Output of a DFT surrogate for materials that may not exist (not simulated directly)

Pd9Ru3Se2 (#38) / ML-r²SCAN+rVV10 / formation energy per atom: 0.0 eV per atom
Ba3CdSi8O8N8 (#1) / ML-r2SCAN (remark: without LO-TO splitting) / highest-frequency Γ mode without LO–TO splitting: 1110 cm-1
Co2RuAl3 (#164), (10-13) surface / ML-RPBE / RPBE adsorption energy of CO: -2.0 eV
RbCl (100)/NaTmS2 (10-14) heterostructure / ML-r²SCAN+rVV10 with HSE06 band edges (remark: 4f levels left out) / E_v(film) - E_v(substrate): -2.5 eV
TiNiPd3 (#12) / ML-PBEsol / formation energy per atom: -0.4 eV per atom
Fe(110) on W2B(101) (CuAl2 structure) / ML-r²SCAN+rVV10 (remark: this method failed a lab check) / work of interfacial separation per unit area: 5.0 J/m^2
Ce4PdO9 (Fmmm) / ML-r2SCAN / effective mass of electrons: 18 m₀
BaGeRuO5 (C2/c) / ML-r2SCAN / isotopically pure average lattice thermal conductivity at 300 K (r2SCAN, BTE): 6 W/(m K)
Mg3CdO4 (#215) / ML-HSEsol (remark: without LO-TO splitting) / highest-frequency Γ mode without LO–TO splitting: 570 cm-1
Rb7Bi2Pd7O10 (Cmcm), at 300 K / ML-r²SCAN+rVV10 / isotopically pure κ_ph: 1.1 W/(m K)
nickel-boron-phosphorus metallic glass (69 at.% Ni, 7 at.% B and 24 at.% P) / ML-r2SCAN (remark: a learned potential made the glass) / mass per unit volume: 7.5 g/cm^3
NaLaAl4S8 (Fddd), Sm on Na's site, in the growth that favours it most / ML-r²SCAN with HSE06 band edges (remark: further charges may be stable) / midgap formation energy: -0.6 eV